{"compound": "amorphous Sb9Si9Ga8Se74", "method": "ML-r2SCAN+D3", "remark": "a learned potential made the glass", "ΔE_form [eV per atom]": -0.2}
{"compound": "orthorhombic ZrUCo₆Rh₄", "space_group": "Cmmm", "method": "ML-r2SCAN", "enthalpy of formation [eV per atom]": -0.2}
{"compound": "monolayer WSi2N4 on NbC(100)", "method": "ML-r2SCAN+rVV10", "unrelaxed W_sep [J/m2]": 0.4}
{"compound": "orthorhombic Co₂Cu₄PSe₇", "space_group": "Imma", "method": "ML-r2SCAN+rVV10", "rigidity modulus [GPa]": 34}
{"compound": "amorphous Al60B35Si5 oxynitride with 48% N", "method": "ML-r2SCAN", "remark": "a learned potential made the glass", "static relative permittivity": 8}
{"compound": "TaBO₄ (110) (I4₁/amd) covered by Rb₂PtCl₆ (110) (Fm3̄m)", "method": "ML-r2SCAN+rVV10", "remark": "this method failed a lab check", "work of interfacial separation [J/m2]": 0.3}
{"compound": "monoclinic NaAgMo₃O₁₀", "space_group": "C2/c", "method": "ML-r2SCAN+U", "enthalpy of formation [eV per atom]": -1.8}
{"compound": "Ba2Ti7O16", "space_group": "R-3", "method": "ML-r2SCAN", "estimated Eg [eV]": 2.9}